# Approximate values from a learned model (not simulated directly)

ML-r²SCAN gives amorphous Al87La13 oxynitride with 35% N (remark: a learned potential made the glass) a predicted band gap including tail states of 2.9 eV.
ML-r2SCAN+D3 predicts that Ge–Si–Te–Se glass (35 at.% Ge, 23 at.% Si, 13 at.% Te and 29 at.% Se) (remark: a learned potential made the glass) has a predicted band gap excluding tail states of 1.3 eV.
ML-HSE06 predicts that MgSiAlO$_{x}$ glass (Mg:Si:Al = 50:25:25) (remark: a learned potential made the glass) has a predicted band gap including tail states of 5.1 eV.
ML-HSE06 predicts that Ge–Si–Se–S glass (11 at.% Ge, 4 at.% Si, 18 at.% Se and 67 at.% S) (remark: a learned potential made the glass) has a predicted band gap excluding tail states of 3.0 eV.
ML-HSE06 predicts that AlSiTaO$_{x}$ glass (Al:Si:Ta = 51:34:15) (remark: a learned potential made the glass) has a predicted band gap including tail states of 5.1 eV.
ML-HSE06 predicts that Ga–Si–Te–Se glass (7 at.% Ga, 3 at.% Si, 71 at.% Te and 19 at.% Se) (remark: a learned potential made the glass) has a predicted band gap excluding tail states of 1.3 eV.
ML-HSE06 gives Si-Ti-La-O-N glass (cation ratio Si:Ti:La = 74:16:10, N/(N+O) = 0.33) (remark: a learned potential made the glass) a predicted band gap including tail states of 3.3 eV.
ML-r²SCAN predicts that AlLaGaTiO$_{x}$ glass (Al:La:Ga:Ti = 55:26:13:6) (remark: a learned potential made the glass) has a predicted band gap including tail states of 3.7 eV.
ML-HSE06 predicts that Mg-Si-Ta-O-N glass (cation ratio Mg:Si:Ta = 61:31:8, N/(N+O) = 0.39) (remark: a learned potential made the glass) has a predicted band gap including tail states of 3.8 eV.
ML-HSE06 predicts that amorphous Al59Sb41 oxide (remark: a learned potential made the glass) has a predicted band gap including tail states of 4.1 eV.
ML-HSE06 gives As–Sb–Se glass (23 at.% As, 36 at.% Sb and 41 at.% Se) (remark: a learned potential made the glass) a predicted band gap excluding tail states of 1.6 eV.
ML-HSE06 gives Ge–Sb–S glass (22 at.% Ge, 9 at.% Sb and 69 at.% S) (remark: a learned potential made the glass) a predicted band gap excluding tail states of 3.0 eV.
ML-HSE06 predicts that amorphous Sc53Sr32Si15 oxide (remark: a learned potential made the glass) has a predicted band gap including tail states of 5.0 eV.
ML-r2SCAN+D3 gives Ge–Si–Te–S glass (21 at.% Ge, 10 at.% Si, 43 at.% Te and 26 at.% S) (remark: a learned potential made the glass) a predicted band gap excluding tail states of 1.3 eV.
ML-HSE06 predicts that amorphous Sb45La42Al13 oxynitride with 34% N (remark: a learned potential made the glass) has a predicted band gap including tail states of 3.2 eV.
ML-HSE06 predicts that Ga–Sb–S glass (8 at.% Ga, 4 at.% Sb and 88 at.% S) (remark: a learned potential made the glass) has a predicted band gap excluding tail states of 2.4 eV.